Neural-network predictions for materials that may not exist (not calculations).

With an ML model of a dielectric-dependent hybrid + SOC, we obtain for the interface of SrZrO$_{3}$ with Y$_{0.5}$La$_{0.5}$ScO$_{3}$, coherently strained to (001)-oriented LaInO$_{3}$ (remark: this method failed a lab check) a valence-band edge of the first layer above that of the second layer of -0.6 eV.
With an ML model of a dielectric-dependent hybrid + SOC, we obtain for the interface of AgNbO$_{3}$ with PbSnO$_{3}$, coherently strained to (001)-oriented Ca$_{0.5}$Pb$_{0.5}$Zr$_{0.5}$Ge$_{0.5}$O$_{3}$ (remark: this method failed a lab check) a valence-band edge of the first layer above that of the second layer of 0.2 eV.
With an ML model of a dielectric-dependent hybrid + SOC, we obtain for NaNbO3/Ba0.5Sr0.5HfO3 on CaTiO3(001) (remark: this method failed a lab check) a valence-band edge of the first layer above that of the second layer of 0.0 eV.
Calculations on the interface of SrHfO$_{3}$ with LaScO$_{3}$, coherently strained to (001)-oriented SrZr$_{0.75}$Sn$_{0.25}$O$_{3}$ with an ML model of a dielectric-dependent hybrid + SOC (remark: this method failed a lab check) yield a valence-band edge of the first layer above that of the second layer of -0.5 eV.